According to ML-r²SCAN with HSE06 band edges, CaGe on AlGaSb2(001) (remark: this method failed a lab check) has an n-SBH of 0.19 eV. At the ML-r²SCAN with HSE06 band edges level, the 6H-SiC(000-1)/PtSn2 interface (remark: this method failed a lab check) shows an n-SBH of 1.13 eV. At the ML-r²SCAN with HSE06 band edges level, the c-BN(001)/NbNi3 interface (remark: this method failed a lab check) shows an n-SBH of 3.50 eV. At the ML-r²SCAN with HSE06 band edges level, ScNi2 on c-BN(110) (remark: this method failed a lab check) shows an n-SBH of 2.89 eV. At the ML-r²SCAN with HSE06 band edges level, the diamond(100)/RhIn interface (remark: this method failed a lab check) shows an n-SBH of 4.50 eV. According to ML-r²SCAN with HSE06 band edges, the ZnO(000-1)/Nb3Ga interface (remark: this method failed a lab check) has an n-SBH of 0.10 eV. According to ML-r²SCAN with HSE06 band edges, the Ge(110)/RuSb interface (remark: this method failed a lab check) has an n-SBH of 0.60 eV. According to ML-r²SCAN with HSE06 band edges, VRh3 on InGaAs2(001) (remark: this method failed a lab check) has an n-SBH of 0.04 eV. According to ML-r²SCAN with HSE06 band edges, the CdSe(10-10)/Nb5Si3 interface (remark: this method failed a lab check) has an n-SBH of -0.16 eV. According to ML-r²SCAN with HSE06 band edges, the diamond(100)/PdSi interface (remark: this method failed a lab check) has an n-SBH of 4.59 eV. According to ML-r²SCAN with HSE06 band edges, the Ga2AsSb(001)/PtSn interface (remark: this method failed a lab check) has an n-SBH of 0.19 eV. At the ML-r²SCAN with HSE06 band edges level, the Si(100)/AuZn interface, with interfacial Sn (remark: this method failed a lab check) shows an n-SBH of 0.62 eV. According to ML-r²SCAN with HSE06 band edges, the diamond(111)/YIr interface (remark: this method failed a lab check) has an n-SBH of 4.18 eV. At the ML-r²SCAN with HSE06 band edges level, the ZnO(0001)/YSb interface (remark: this method failed a lab check) shows an n-SBH of -0.67 eV. At the ML-r²SCAN with HSE06 band edges level, the Si(111)/ZrCu5 interface (remark: this method failed a lab check) shows an n-SBH of 0.34 eV. At the ML-r²SCAN with HSE06 band edges level, the CdS(0001)/VPt interface (remark: this method failed a lab check) shows an n-SBH of -0.02 eV.